{"compound": "CuPd(110) on Ta2C(01−11) (anti-CdI2 structure)", "method": "ML-r²SCAN+rVV10", "remark": "this method failed a lab check", "work of separation [J/m²]": 3.8}
{"compound": "Pt(001)–TiAl-terminated Ti₃AlN(001) interface", "method": "ML-r²SCAN+rVV10", "remark": "this method failed a lab check", "work of separation [J/m²]": 5.4}
{"compound": "Ni(111)–WB(112) interface", "method": "ML-r²SCAN+rVV10", "remark": "this method failed a lab check", "work of separation [J/m²]": 4.5}
{"compound": "Cu(111)–NiGe(111) interface", "method": "ML-r²SCAN+rVV10", "remark": "this method failed a lab check", "work of separation [J/m²]": 2.7}